Estimates for ideal, clean interfaces

- Pt$_{2}$Si(101)/Ca(110) stack: ML-estimated r2SCAN+rVV10 work of separation 2.94 J/m²
- P4/mmm FePt(101) on Fd-3m SrPd2(100): ML-estimated r2SCAN+rVV10 work of separation 2.43 J/m²
- LiPb(10$\bar{1}$1)/Zr$_{3}$Te(100) stack: ML-estimated r2SCAN+rVV10 work of separation 1.79 J/m²
- Fm-3m CaF2(111) on Pm-3m SrTiO3(100): ML-estimated r2SCAN+rVV10 work of separation 0.62 J/m²
- Fm-3m ScB12(110) on I-43m Pd16S7(110): ML-estimated r2SCAN+rVV10 work of separation 3.36 J/m²
- CoGe(001)/Co$_{2}$AlSi$_{2}$(01$\bar{1}$1) stack: ML-estimated r2SCAN+rVV10 work of separation 4.24 J/m²
- Fd-3m LaRh2(111) on P63/mmc Tl(10-11): ML-estimated r2SCAN+rVV10 work of separation 1.97 J/m²
- R-3m As(0001) on P41212 TeO2(101): ML-estimated r2SCAN+rVV10 (remark: this method failed a lab check: work of separation) work of separation 0.28 J/m²